Estimates, from a fitted model

We note that Fe3In5O12 has an ML-estimated Knoop hardness of 6.0 GPa.
We note that W0.85N0.15 (space group No. 229) has an ML-estimated Knoop hardness of 10 GPa.